Machine-learning estimates, not calculations

Within ML-estimated r2SCAN+rVV10, a tetragonal TiAl(001)/monoclinic NbTe<sub>2</sub>(10-1) stack is found to have a work per unit area to separate the interface into two free surfaces of 2.11 J/m2.
Fd-3m LaNi2(110) on Fd-3m LiZn(100) was studied in ML-estimated r2SCAN+rVV10, where its work per unit area to separate the interface into two free surfaces equals 2.01 J/m2.